Estimates, from a fitted model

Columns: ML-estimated band gap [electron volts]; ML-estimated volume modulus [GPa]; ML-estimated static dielectric constant; ML-estimated linear expansion coefficient [10⁻⁶/K]
Se2Sr: 1.76 47.0 10.7 17.0
FOsSe: 1.15 93 11.0 11.0
BaGd2GeS6: 2.72 57 16.1 12.2
Rb3Na6SmP4S16: 3.27 20.7 8.2 26.2
AgP2S6Yb: 1.76 34.2 10.8 13.9
CdCu2GeO4: 1.54 103 10.6 6.3
Cu2HgGeTe2S2: 0.91 62 16.2 9.2
Nd3SbS3O4: 2.36 79 19.2 12.0
LaIr0.2Pt0.8SbO6: 1.77 138 13.0 5.8
HB0.1C0.9S (P2_1/c): 2.52 9.4 4.37 26.9
As2CrLiO7: 3.02 76 8.4 9.9
Cs3O11PTa2: 4.17 57 11.8 19.2
I6SeTl2: 1.22 16.9 15.4 36.6
MgAl4As4S: 2.17 68 9.9 5.0
As4Fe3O14: 2.60 70 9.6 7.7
Ca0.0285Eu0.0015ScCuO2: 3.94 145 11.6 5.5
K3P2S8Sm: 3.04 20.6 9.2 24.7
BeNa2Se4Si (I-42m): 3.42 32.6 10.2 25.0
Ba4GaAgSe6: 2.31 42.4 11.9 14.5
silver metaborate: 3.00 65 7.5 15.3
Cu3Nb7S19: 0.86 61 20.1 11.0
CrO7Si2: 2.39 29.4 5.3 13.7
La0.94Ga0.06N: 1.55 117 76 9.7
BO11Sb3Se2: 3.63 48.4 9.4 12.9